Rough figures, taken from calculations and perturbed at random

At the approximate HSE06 level, a complex of the Ge_Al substitutional defect and Ti substituting for Al at nearest-neighbour separation in α-Al2O3 shows a (+2/+1) level measured from the valence band maximum of 3.49 eV.
According to approximate HSE06, the nearest-neighbour pair of the Sr-on-Hf substitution and Ta substituting for Hf in m-HfO2 (remark: the host may rearrange around Sr_Hf–Ta_Hf(+1)) has a ε(+1/0) above the valence band maximum of 0.93 eV.